Properties predicted by machine learning for possibly hypothetical materials

ML-r2SCAN+rVV10 predicts that C12H24Cl2CuSe4O18Sr2 (P-1) has an estimated gap slope with log volume of 0.08 eV.

ML-r2SCAN+U predicts that PbGe5O12 (P2) has an estimated gap slope with log volume of -10.06 eV.